Output of a DFT surrogate for materials that may not exist (not simulated directly)

According to ML-r2SCAN with hybrid band edges, the Hf0.8Y0.2O1.16N0.5/InGaAs2 interface (remark: a learned potential made the glass; this method failed a lab check) has a conduction-band offset ΔE_c (Hf0.8Y0.2O1.16N0.5 minus InGaAs2) of 2.2 eV. At the ML-r2SCAN with hybrid band edges level, the MgxBa1−xO (x = 0.8)/GaSb interface (remark: a learned potential made the glass; this method failed a lab check) shows a conduction-band offset ΔE_c (Mg0.8Ba0.2O1 minus GaSb) of 2.0 eV. At the ML-r2SCAN with hybrid band edges level, the Hf0.8Ho0.2O1.63N0.18/4H-SiC interface (remark: a learned potential made the glass; this method failed a lab check; 4f levels left out) shows a conduction-band offset ΔE_c (Hf0.8Ho0.2O1.63N0.18 minus 4H-SiC) of 0.5 eV. At the ML-r2SCAN with hybrid band edges level, the Hf0.9Sc0.1O1.67N0.19/Ge interface (remark: a learned potential made the glass; this method failed a lab check) shows a conduction-band offset ΔE_c (Hf0.9Sc0.1O1.67N0.19 minus Ge) of 2.4 eV. At the ML-r2SCAN with hybrid band edges level, the SrxMg1−xO (x = 0.8)/4H-SiC interface (remark: a learned potential made the glass; this method failed a lab check) shows a conduction-band offset ΔE_c (Sr0.8Mg0.2O1 minus 4H-SiC) of -0.5 eV. According to ML-r2SCAN with hybrid band edges, amorphous Si0.7Er0.3O1.85 on InAs (remark: a learned potential made the glass; this method failed a lab check; 4f levels left out) has a conduction-band offset ΔE_c (Si0.7Er0.3O1.85 minus InAs) of 4.5 eV. According to ML-r2SCAN with hybrid band edges, amorphous Lu1O0.33N0.78 on GaN (remark: a learned potential made the glass; this method failed a lab check) has a conduction-band offset ΔE_c (Lu1O0.33N0.78 minus GaN) of 0.3 eV. At the ML-r2SCAN with hybrid band edges level, amorphous Zr0.9Ga0.1O1.95 on monolayer MoTe2 (remark: a learned potential made the glass; this method failed a lab check) shows a conduction-band offset ΔE_c (Zr0.9Ga0.1O1.95 minus MoTe2) of 1.3 eV. According to ML-r2SCAN with hybrid band edges, amorphous Sc0.8P0.2O1.7 on 4H-SiC (remark: a learned potential made the glass; this method failed a lab check) has a conduction-band offset ΔE_c (Sc0.8P0.2O1.7 minus 4H-SiC) of 1.4 eV. At the ML-r2SCAN with hybrid band edges level, amorphous Al0.8Si0.2N1.07 on Si (remark: a learned potential made the glass; this method failed a lab check) shows a conduction-band offset ΔE_c (Al0.8Si0.2N1.07 minus Si) of 1.0 eV. At the ML-r2SCAN with hybrid band edges level, the Hf0.8Ga0.2O1.9/Ge7Sn interface (remark: a learned potential made the glass; this method failed a lab check) shows a conduction-band offset ΔE_c (Hf0.8Ga0.2O1.9 minus Ge7Sn) of 2.9 eV. At the ML-r2SCAN with hybrid band edges level, amorphous Ho0.7In0.3O1.5 on GaN (remark: a learned potential made the glass; this method failed a lab check; 4f levels left out) shows a conduction-band offset ΔE_c (Ho0.7In0.3O1.5 minus GaN) of 0.0 eV. According to ML-r2SCAN with hybrid band edges, the Y2O3/Ga2AsSb interface (remark: a learned potential made the glass; this method failed a lab check) has a conduction-band offset ΔE_c (Y2O3 minus Ga2AsSb) of 2.2 eV. At the ML-r2SCAN with hybrid band edges level, the HfxSi1−xO2 (x = 0.9)/4H-SiC interface (remark: a learned potential made the glass; this method failed a lab check) shows a conduction-band offset ΔE_c (Hf0.9Si0.1O2 minus 4H-SiC) of 1.1 eV. According to ML-r2SCAN with hybrid band edges, the B0.6Tb0.4O1.5/monolayer WSe2 interface (remark: a learned potential made the glass; this method failed a lab check; 4f levels left out) has a conduction-band offset ΔE_c (B0.6Tb0.4O1.5 minus WSe2) of 2.4 eV. At the ML-r2SCAN with hybrid band edges level, the Sm2O3/Ge interface (remark: a learned potential made the glass; this method failed a lab check; 4f levels left out) shows a conduction-band offset ΔE_c (Sm2O3 minus Ge) of 2.3 eV.